# Predictions of a model fitted to DFT for known or invented materials (not calculations)

a-SiO₂/a-HfO₂ (oxide layer: 75% Ga + 25% Pr) by ML-r2SCAN (remark: a learned potential made the glass; this method failed a lab check; the HfO2 is largely crystalline) → threshold voltage shift -0.135 V